Machine-learning estimates (not calculations):

crystal & space group & case & theory & remark & result \\
\hline
bilayer PbS & - & - & ML-r²SCAN+rVV10 & this method failed a lab check & ideal work of separation 0.388 J/m^2 \\
CaMg$_3$SiN$_4$ & I4$_1$/a & Tl dopant on a Si site, defect formation energy minimized over growth conditions & ML-r²SCAN with HSE06 band edges & further charges may be stable & formation energy for E$_F$ in the middle of the band gap 3.09 eV \\
Cs$_2$MgTiS$_4$ & Fddd & - & ML-HSE06 & - & predicted electronic band gap 3.43 eV \\
K2Ga2SeS3 & C2 & interstitial H, in the growth that favours it most & ML-r²SCAN with HSE06 band edges & further charges may be stable & formation energy for E$_F$ in the middle of the band gap 1.61 eV \\
a-Al$_2$O$_3$-Lu$_2$O$_3$-BaO-SiO$_2$ (23.3 mol% BaO, 21.7 mol% SiO$_2$ and 12.4 mol% Lu$_2$O$_3$, balance Al$_2$O$_3$) & - & - & ML-r²SCAN with HSE06's shift & a learned potential made the glass; this method failed a lab check & predicted Tauc bandgap E$_g$ 5.72 eV \\
In$_{0.875}$Al$_{0.125}$As$_{0.25}$P$_{0.75}$/In$_{0.5}$Al$_{0.5}$As$_{0.25}$P$_{0.75}$ interface (substrate: InP(001)) & - & - & ML-HSE06+SOC & this method failed a lab check & CBO (second layer − the first layer) 0.38 eV \\
CsUH$_2$Cl$_8$ & P-1 & - & ML-HSE06 & - & predicted electronic band gap 3.43 eV \\
NiAs2 & Pca21 & - & ML-HSE06 & - & predicted electronic band gap 0.00 eV \\
orthorhombic ScGe$_2$(021) on top of hexagonal BN(0001) & - & - & ML-r²SCAN+rVV10 with HSE06 band edges & this method failed a lab check & φ$_{Bn}$ 3.14 eV \\
tin(IV) selenide & P-3m1 & Ir dopant on a Sn site & ML-HSE06 & further charges may be stable & trap level E$_t$ − E$_v$ (1+/0) 0.45 eV \\
Si$_4$CHg$_2$ & Imma & - & ML-r²SCAN & - & intrinsic resistivity at 300 K 37.8 uOhm cm \\
Ge$_4$H$_5$C$_4$N$_2$ & Amm2 & O dopant on a N site & ML-r²SCAN with HSE06 band edges & further charges may be stable & trap level E$_t$ − E$_v$ (1+/0) 1.45 eV \\